Estimates for ideal, clean interfaces

We ran ML-predicted r2SCAN+rVV10 on a film of P4/nmm LaOF(101) on Cmc2_1 Cs2Se3(110) and found that its work of separation is 0.39 J/m².